ML-r2SCAN meta-GGA predicts that the (010) surface of InWO$_{3}$ (C2/c) has an ionization energy of 4.43 eV.

ML-r²SCAN+rVV10 predicts that Ga$_{4}$SiC$_{4}$ (P6$_{3}$mc) has a direction-averaged phonon thermal conductivity of the isotopically pure crystal at 300 K from the Boltzmann transport equation with r2SCAN of 24.5 W/mK.

ML-r2SCAN meta-GGA predicts that LaY$_{2}$N$_{3}$ (P4/nmm) has an average linear thermal expansion coefficient at 300 K of 9.9 ppm/K.

ML-r2SCAN meta-GGA predicts that the (110) surface of K$_{3}$Ga$_{3}$Te$_{2}$O$_{12}$ (Ia$\bar{3}$d) has an ionization energy of 5.02 eV.

ML-r²SCAN with HSE06 band edges predicts that the interface between PdGa$_{5}$ and Si(100), with La segregated at the interface (remark: this method failed a lab check) has an electron injection barrier of 0.37 eV.

ML-HSE06 + SOC predicts that the interface of Si$_{0.09375}$Ge$_{0.90625}$ with Zn$_{0.5}$Cd$_{0.5}$S, strained to InP (110) (remark: this method failed a lab check) has a valence band offset ΔE$_{v}$ (positive if lower in the second layer) of 1.90 eV.

ML-r²SCAN with HSE06 band edges predicts that the interface between La$_{5}$Si$_{3}$ and ZnO(10$\bar{1}$0) (remark: this method failed a lab check) has an electron injection barrier of -0.30 eV.

ML-r2SCAN meta-GGA gives the (001) surface of Rh4Ir4Pt (I4/mmm) a WF of 5.17 eV.